Properties predicted by machine learning for real and hypothetical materials (not calculations)

Task: estimate the ML-HSE result for orthorhombic BO8TcTe (No. 20).
Answer: predicted energy band gap 3.67 eV

Task: estimate the ML-HSE06 with spin-orbit coupling where it matters, averaged at 300 K, over all directions result for hexagonal ClIrS (No. 186).
Answer: avg. m_h* at the HSE06 level 1.40 m_0

Q: What does ML-r²SCAN with HSE06 band edges give for Ti3Pt5 in contact with Ga2AsSb(110) (remark: this method failed a lab check)?
A: The n-type Schottky barrier height is 0.10 eV.

Task: estimate the ML-r²SCAN on a learned potential's paths result for Cu migration by the interstitial mechanism in Cu2GeSnS4 (I-42m) (charge: 1, path: the easiest).
Answer: migration energy ΔE_m 0.24 eV

Task: estimate the ML-r²SCAN+rVV10 result for Hf18.8Zr9.9Sc2.7Al2.7O65.8 glass (remark: a learned potential made the glass).
Answer: density ρ 7.54 g/cm3

Q: What does an ML model of the study of a defect (r²SCAN, against HSE06's band edges) give for the H_i defect in rhombohedral AsBeGaTe (No. 160) (remark: further charges may be stable)?
A: The defect formation energy at mid-gap under the most favorable growth conditions is 2.04 eV.

Task: estimate the ML-HSE result for the tetragonal Li2S4SnSr(110) surface (No. 121) (from the bulk band edges).
Answer: ionization energy 5.90 eV

Task: estimate the ML-r²SCAN+rVV10 result for amorphous Hf51Zr31Ti18 oxide (remark: a learned potential made the glass).
Answer: density ρ 7.33 g/cm3

Q: What does ML-HSE give for orthorhombic LaS3Y2 (No. 71)?
A: The predicted energy band gap is 0.00 eV.

Q: What does ML-HSE give for tetragonal BiCl4Ga (No. 121)?
A: The predicted energy band gap is 3.16 eV.

Task: estimate the ML-HSE result for TmCuS2 (Pnma).
Answer: electronic dielectric constant 6.35

Q: What does ML-r²SCAN+rVV10 give for the monoclinic As4GeP9Te12Y26(001) surface (No. 6)?
A: The workfunction is 3.88 eV.

Q: What does ML-r²SCAN+rVV10 give for triclinic CsCuS6 (No. 2)?
A: The compression modulus is 18.6 GPa.

Task: estimate the ML-r²SCAN result for monoclinic Ga4Ge2In6Sn3Sr25 (No. 8).
Answer: intraband plasma frequency 1.03 eV

Task: estimate the ML-r²SCAN with hybrid band edges result for amorphous Si0.8Hf0.2O2 on GaAs (remark: a learned potential made the glass; this method failed a lab check).
Answer: electron injection barrier 3.60 eV

Q: What does ML-r²SCAN give for glassy ZrTiB (atomic ratio Zr:Ti:B = 54:27:19) (remark: a learned potential made the glass)?
A: The formation energy is -0.07 eV/atom.

Task: estimate the ML-HSE06 with spin-orbit coupling result for orthorhombic BO3Y (No. 62).
Answer: predicted energy band gap 6.72 eV

Q: What does ML-r²SCAN+rVV10 with HSE06 band edges give for the TiO2(100) (P42/mnm)/ZnAl2O4(111) interface?
A: The valence band offset ΔE_v (positive if lower in ZnAl2O4) is -0.73 eV.

Task: estimate the ML-r²SCANh result for La3In5O12 (Ia-3d).
Answer: low-frequency dielectric constant 14.4

Q: What does ML-r²SCAN with HSE06 band edges give for interstitial O in BaBi2O4 (P63) (remark: further charges may be stable)?
A: The transition level ε(0/−) measured from the VBM is 1.88 eV.

Task: estimate the ML-r²SCAN result for Sr6Co2Cu3Os (P3m1).
Answer: compression modulus 25.8 GPa

Q: What does ML-r²SCAN+rVV10 with HSE06 band edges give for Fm-3m PrN(100) on P3221 SiO2(10-10), fit 2 (remark: 4f levels left out)?
A: The valence band offset ΔE_v (positive if lower in SiO2) is 3.37 eV.

Q: What does ML-r²SCAN+rVV10 with HSE06 band edges give for the KCl(100)/AlInAs2(001) [zincblende (100)] interface?
A: The valence band offset ΔE_v (positive if lower in AlInAs2) is -3.51 eV.

Task: estimate the ML-r²SCAN result for CoNbSiP glass (atomic ratio Co:Nb:Si:P = 35:5:29:31) (remark: a learned potential made the glass; the modulus is about 15% above a fully relaxed glass's).
Answer: Young's modulus E 156 GPa